Rough figures, taken from calculations and perturbed at random

Calculations on substitutional Hf on the Y sublattice diffusing with a Y vacancy [-2] in bixbyite Y2O3 with approximate r2SCAN yield a migration barrier (in all three dimensions) of 3.81 eV.
With approximate r2SCAN, we obtain for vacancy-mediated Bi_Si (V_Si partner) carrying total charge 0 in 3C-SiC (unpaired electrons: 1) (remark: The lowest form's or the saddle's largest moves, in the smaller cell and then in HSE06, add up to over 0.8 Å, so HSE06's value is less sure) a kinetic barrier to long-range diffusion (in all three dimensions) of 5.19 eV.